Estimates, from a fitted model

For each compound: ML-estimated bulk modulus [gigapascals]; ML-estimated highest phonon frequency [cm⁻¹]; ML-estimated shear modulus [GPa]; ML-estimated thermal conductivity [W/m·K]; ML-estimated volume per atom [Å³]
dibromine pentoxide (Br2O5) | 17.1 895 11.4 2.19 15.94
Co4GeC4 | 210 920 93 11.3 9.52
Nb3Sn0.225Al0.675 | 176 314 56 8.4 17.68
GaSiSe | 38.2 439 24.3 12.9 22.9
LiAlTi2O6 | 136 836 78 3.78 10.28
GdPd3B0.28P0.07 | 145 351 47.1 16.8 16.44
Ba6NaNb3P4O24 | 67 1143 37.1 1.47 15.29
NdAg2P2 | 83 324 40.9 12.7 19.63